{"formula": "Nb4SnC2As", "sg": "P-6m2", "xc": "ML-r2SCAN", "plasma frequency ωp [eV]": 4.65}
{"formula": "amorphous Si96La4 oxide", "xc": "ML-r2SCAN", "remark": "a learned potential made the glass", "ε(0)": 4.29}
{"formula": "tetragonal Ca3BN3(110) covered by cubic LiCl(100)", "xc": "ML-r²SCAN+rVV10 with HSE06 band edges", "valence-band offset (LiCl minus Ca3BN3) [eV]": -4.06}
{"formula": "Ir2PdGe", "sg": "Pmc2_1", "xc": "ML-r2SCAN", "remark": "without LO-TO splitting", "top zone-centre optical mode [cm^-1]": 259}
{"formula": "amorphous Si0.49Mg0.27Zr0.24O1.58N0.1", "xc": "ML-r²SCAN with HSE06's shift", "remark": "a learned potential made the glass; this method failed a lab check", "estimated E_Tauc [eV]": 5.12}
{"formula": "amorphous In2O3-SnO2-WO3-ZnO (31.6 mol% In2O3, 26.3 mol% WO3 and 6.6 mol% ZnO, balance SnO2)", "xc": "ML-r²SCAN+rVV10", "remark": "a learned potential made the glass", "E-modulus [GPa]": 96}
{"formula": "Be2Sn2Sb3P", "sg": "C2", "case": "(20-1) slab", "xc": "ML-r²SCAN+rVV10", "γ_surf [J/m²]": 0.83}
{"formula": "Al2Zn3Co21Ni6", "sg": "P3", "case": "(01-12) slab", "xc": "ML-r2SCAN", "vacuum work function [eV]": 4.77}
{"formula": "Cr2B2O9", "sg": "P2_1/c", "case": "(10-2) slab", "xc": "ML-r2SCAN", "ionisation energy [eV]": 8.49}
{"formula": "K2Na6PdGa", "sg": "P4/nmm", "case": "(112) slab", "xc": "ML-r2SCAN", "vacuum work function [eV]": 2.46}
{"formula": "Li22Cu4O13", "sg": "I4/m", "case": "interstitial O", "xc": "ML-HSE06", "remark": "further charges may be stable", "(-/0) level relative to the valence band maximum [eV]": 1.64}
{"formula": "LiLa2Al3Hg2S10", "sg": "P3m1", "xc": "ML-HSE06", "estimated band gap [eV]": 1.84}